Surrogate-model predictions

According to estimated r2SCAN, interstitial H diffusion in SnO2 [P42/mnm] (rutile, charge -1) has a migration energy of 0.76 eV.

According to estimated r2SCAN, the Zr interstitial with charge +1 in α-quartz SiO2 has an energy barrier for diffusion (excluding formation) of 0.59 eV.

According to ML-estimated HSE06, La on Si's site next to interstitial F in sinoite (Si2N2O) (remark: shallow levels aren't counted) has a ε(+1/0) − E_V of 0.42 eV.

According to surrogate HSE06, a vacancy left by a missing Zn atom as a nearest neighbour of C occupying one Zn site in zinc-blende ZnSe has a binding energy (positive if they attract) (Fermi level at the valence band's top) of 0.75 eV.

According to ML-estimated HSE06, an extra Li atom between lattice sites adjacent to Si occupying one Ca site in CaF2 [Fm-3m] (remark: shallow levels aren't counted) has a transition level for +3/+1 relative to the VBM of 6.02 eV.

At the ML-predicted HSE06 level, C on As's site next to Ge on Ga's site in zinc-blende GaAs shows a pair binding energy (C_As(-1) + Ge_Ga(+1) → C_As–Ge_Ga(0)) of 0.34 eV.

According to ML-estimated HSE06, Be replacing a Si atom paired with an In atom occupying a Si site in 4H-SiC [P63mc] has a binding energy (positive if they attract) (Be_Si(-1) + In_Si(-1) → Be_Si–In_Si(-2)) of -0.15 eV.

At the surrogate HSE06 level, the N_i-O_i complex in wurtzite GaN (remark: shallow levels aren't counted) shows a location of ε(+3/+2) above the valence band edge of 0.29 eV.